Estimates from a network trained on simulations for materials that may not exist:

Calculations on barium vacancy migration in Ga₂BaSe₄ [No. 148] (ion charge: 2, path: the easiest) with ML-HSE06 on a learned potential's paths yield a migration barrier of 0.97 eV.

With ML-r2SCAN, we obtain for the (1 1 1) TaZn₂Y₂N₅ surface [No. 5] an ionization potential of 3.98 eV.

Calculations on CuLaCsS₃ [No. 63] with ML-HSE06 yield a predicted band gap of 0.00 eV.

With ML-r2SCAN+rVV10, we obtain for ordered Cd₀.₅Zn₀.₅Se [No. 8] (remark: without LO-TO splitting) a top optical phonon of 217 cm⁻¹.

Calculations on Al₅Zn₄Ag [No. 12] with ML-r2SCAN yield an energy of formation of 0.05 eV per atom.

Calculations on β-Al0.5Ga1.5O3/β-Al1.5In0.5O3 on β-Al0.75Ga1.25O3(−201) with an ML model of a dielectric-dependent hybrid + SOC (remark: this method failed a lab check) yield a hole barrier from the first layer into the second of -0.05 eV.

Calculations on an amorphous Mg₂Nb₂O₇ gate dielectric on Ge with ML-r2SCAN with hybrid band edges (remark: a learned potential made the glass; this method failed a lab check) yield an electron barrier of 1.75 eV.

Calculations on AuW₄Pd₂Ni₁₄Al [No. 8] with ML-r2SCAN yield a predicted band gap of 0.00 eV.